Estimated by a model fitted to DFT

ML-predicted r²SCAN+rVV10 gives a Pd (100) [Fm-3m]/IrGe (001) [Pnma] junction a work of separation of 3.58 J/m².